Ru2Rh6Pt in C2/m; ML-r²SCAN; shear modulus G 168 GPa